O solute in Mo at 700 K
functional: ML-r²SCAN
segregation free energy at grain boundaries (ΔF_seg): -2.66 eV

Ga solute in Ag at 500 K
functional: ML-r²SCAN
segregation free energy at grain boundaries (ΔF_seg): -0.19 eV

Sn in Au at 550 K
functional: ML-r²SCAN
segregation free energy at grain boundaries (ΔF_seg): -0.34 eV

C solute in Al at 700 K
functional: ML-r²SCAN
segregation free energy at grain boundaries (ΔF_seg): -0.46 eV